Surrogate-model predictions

| crystal | theory | remark | work of separation [J/m2] |
|---|---|---|---|
| P63mc AlN(11-20) on I4/mmm Ba2PbO4(110) | surrogate r2SCAN+rVV10 | - | 2.03 |
| tetragonal NbAs(101)/cubic BaSe(100) junction | surrogate r2SCAN+rVV10 | this method failed a lab check: work of separation | 0.84 |
| Fm-3m CdF2(110) on Pcca BiGaO3(001) | surrogate r2SCAN+rVV10 | - | 0.97 |
| α-Pa(101)/trigonal ZrTe2(0001) junction | surrogate r2SCAN+rVV10 | - | 1.61 |